Machine-learning estimates, not calculations

film of orthorhombic AuSn4(001) on hexagonal ZrTe(11-20) by ML-estimated r²SCAN+rVV10 -> interface separation energy 1.25 J/m^2
film of cubic ZnS(110) on orthorhombic LaGaO3(100) by ML-estimated r²SCAN+rVV10 -> interface separation energy 1.35 J/m^2